ML estimates for materials that may not exist

| compound | space group | theory | Im ε_inter at ħω = 3 eV |
|---|---|---|---|
| Sr3Ru3In | Cmcm | ML-r²SCAN | 12 |